# Output of a DFT surrogate

[ML-r2SCAN, quasi-harmonic to first order] orthorhombic Ti2Mn2NbAl4 in Pmma, No. 51: mean linear thermal expansion coefficient at room temperature from r2SCAN = 10 ppm/K
[ML-r2SCAN+U] LaCoInO5 in R-3: mean linear CTE at room temperature = 9 ppm/K
[ML-r2SCAN, quasi-harmonic to first order] triclinic KV4Si6O19 in P-1, No. 2: mean linear thermal expansion coefficient at room temperature from r2SCAN = 6 ppm/K
[ML-r²SCAN] Ni2HfGa in Fm-3m: mean linear CTE at room temperature = 13 ppm/K
[ML-r2SCAN, quasi-harmonic to first order] monoclinic PbSc2Te4 in P2/m, No. 10: mean linear thermal expansion coefficient at room temperature from r2SCAN = 15 ppm/K
[ML-r²SCAN] tetragonal BGaAs2 in P-4m2, No. 115: mean linear CTE at room temperature = 6 ppm/K
[ML-r2SCAN, quasi-harmonic to first order] GdFe2Ge2 in I4/mmm: mean linear thermal expansion coefficient at room temperature from r2SCAN = 11 ppm/K
[ML-r2SCAN, quasi-harmonic to first order] SrFe2O6 in Cmm2: mean linear thermal expansion coefficient at room temperature from r2SCAN = 8 ppm/K
[ML-r2SCAN+rVV10] orthorhombic arsenic (As) in Pmma, No. 51: mean linear CTE at room temperature = 12 ppm/K
[ML-r2SCAN, quasi-harmonic to first order] Pd8Ga in I4/mmm: mean linear thermal expansion coefficient at room temperature from r2SCAN = 13 ppm/K
[ML-r2SCAN+rVV10] La5CuS8 in C222: mean linear CTE at room temperature = 12 ppm/K
[ML-r2SCAN+U] β-silver iodate: mean linear CTE at room temperature = 18 ppm/K
[ML-r2SCAN, quasi-harmonic to first order] monoclinic CsRb4F5 in C2/m, No. 12: mean linear thermal expansion coefficient at room temperature from r2SCAN = 29 ppm/K
[ML-r2SCAN, quasi-harmonic to first order] Cd3NiSe4 in I-42m: mean linear thermal expansion coefficient at room temperature from r2SCAN = 5 ppm/K
[ML-r2SCAN, quasi-harmonic to first order] monoclinic Mg4NiBi in C2/c, No. 15: mean linear thermal expansion coefficient at room temperature from r2SCAN = 20 ppm/K
[ML-r2SCAN, quasi-harmonic to first order] tetragonal Mg2Al3Sb2Ir2Ru in I41md, No. 109: mean linear thermal expansion coefficient at room temperature from r2SCAN = 9 ppm/K
[ML-r²SCAN] Mg2Mn2Cu8Si2W in Cmm2: mean linear CTE at room temperature = 15 ppm/K
[ML-r2SCAN, quasi-harmonic to first order] hexagonal Re2GeSi in P-6m2, No. 187: mean linear thermal expansion coefficient at room temperature from r2SCAN = 6 ppm/K
[ML-r²SCAN] monoclinic SrCaGe2P2Pt4 in C2, No. 5: mean linear CTE at room temperature = 10 ppm/K
[ML-r2SCAN, quasi-harmonic to first order] orthorhombic Cr2Ir3B5 in Imm2, No. 44: mean linear thermal expansion coefficient at room temperature from r2SCAN = 6 ppm/K
[ML-r2SCAN, quasi-harmonic to first order] Li3Sc3Mo4B20 in Imm2: mean linear thermal expansion coefficient at room temperature from r2SCAN = 6 ppm/K
[ML-r2SCAN, quasi-harmonic to first order] tetragonal Ca4Mg2Sc2Si9Ag in P4mm, No. 99: mean linear thermal expansion coefficient at room temperature from r2SCAN = 14 ppm/K
[ML-r2SCAN, quasi-harmonic to first order] tetragonal Tc7Ni9 in I4/mmm, No. 139: mean linear thermal expansion coefficient at room temperature from r2SCAN = 9 ppm/K
[ML-r²SCAN] tetragonal Al3ZnIn in P4/mmm, No. 123: mean linear CTE at room temperature = 21 ppm/K
[ML-r²SCAN] BaY2O4 in Pnma: mean linear CTE at room temperature = 10 ppm/K
[ML-r2SCAN, quasi-harmonic to first order] Hf14ZrBi6Pd4O47 in P-1: mean linear thermal expansion coefficient at room temperature from r2SCAN = 7 ppm/K
[ML-r2SCAN, quasi-harmonic to first order] monoclinic Bi2Si4O11 in P2/c, No. 13: mean linear thermal expansion coefficient at room temperature from r2SCAN = 4 ppm/K
[ML-r2SCAN, quasi-harmonic to first order] rhombohedral zinc orthostannate (Zn2SnO4) in R-3, No. 148: mean linear thermal expansion coefficient at room temperature from r2SCAN = 1 ppm/K
[ML-r²SCAN] tetragonal MgMnSi in P4/nmm, No. 129: mean linear CTE at room temperature = 15 ppm/K
[ML-r2SCAN, quasi-harmonic to first order] orthorhombic Er2MnC4 in Ibam, No. 72: mean linear thermal expansion coefficient at room temperature from r2SCAN = 7 ppm/K
[ML-r2SCAN, quasi-harmonic to first order] cubic Mn2FeNiPd8 in F-43m, No. 216: mean linear thermal expansion coefficient at room temperature from r2SCAN = 13 ppm/K
[ML-r²SCAN] tetragonal triuranium silicide: mean linear CTE at room temperature = 10 ppm/K